Formula	Space group	Theory	Result
vanadium(III) nitride (VN)	Fm-3m, no. 225	ML-r²SCAN	αV/3 at 300 K 7.2 ppm/K
rubidium tellurate (Rb2TeO4)	P2_1/c, no. 14	ML-r2SCAN, quasi-harmonic to first order	direction-averaged linear expansion coefficient αL(300 K) computed with the r2SCAN functional 23.3 ppm/K
Ag21Al7Mn4Ba8	I4/mmm, no. 139	ML-r2SCAN, quasi-harmonic to first order	direction-averaged linear expansion coefficient αL(300 K) computed with the r2SCAN functional 18.0 ppm/K
ordered CaSn3Se1.6S2.4	Cm, no. 8	ML-r2SCAN+rVV10, quasi-harmonic to first order	direction-averaged linear expansion coefficient αL(300 K) computed with the r2SCAN functional 14.4 ppm/K
La4Ge2As	I-42d	ML-r²SCAN	αV/3 at 300 K 12.2 ppm/K
Ir4Co4Mn2YLa	R3, no. 146	ML-r2SCAN, quasi-harmonic to first order	direction-averaged linear expansion coefficient αL(300 K) computed with the r2SCAN functional 9.4 ppm/K
Hf2CdCaO6	Pmc2_1, no. 26	ML-r²SCAN	αV/3 at 300 K 7.7 ppm/K
V12MoSi3	Pmmm	ML-r2SCAN, quasi-harmonic to first order	direction-averaged linear expansion coefficient αL(300 K) computed with the r2SCAN functional 7.1 ppm/K
yttrium orthoarsenate (YAsO4)	I4_1/amd, no. 141	ML-r2SCAN, quasi-harmonic to first order	direction-averaged linear expansion coefficient αL(300 K) computed with the r2SCAN functional 3.7 ppm/K
Ga2Al2LaSb3S4O9	C2/c, no. 15	ML-r²SCAN	αV/3 at 300 K 6.1 ppm/K
Ir2Fe3Ba2O12	P6/mmm, no. 191	ML-r2SCAN, quasi-harmonic to first order	direction-averaged linear expansion coefficient αL(300 K) computed with the r2SCAN functional 9.0 ppm/K
MgZn3Se4	I-42m	ML-r²SCAN	αV/3 at 300 K 7.3 ppm/K
Fe3MnTi2	R-3m, no. 166	ML-r2SCAN, quasi-harmonic to first order	direction-averaged linear expansion coefficient αL(300 K) computed with the r2SCAN functional 8.5 ppm/K
L-Ta3LiO8	-	ML-r2SCAN, quasi-harmonic to first order	direction-averaged linear expansion coefficient αL(300 K) computed with the r2SCAN functional 8.7 ppm/K
LuYV2O8	I-4m2	ML-r2SCAN, quasi-harmonic to first order	direction-averaged linear expansion coefficient αL(300 K) computed with the r2SCAN functional 3.7 ppm/K
bismuth iron oxide (BiFeO3)	R3c, no. 161	ML-r2SCAN+U	αV/3 at 300 K 9.0 ppm/K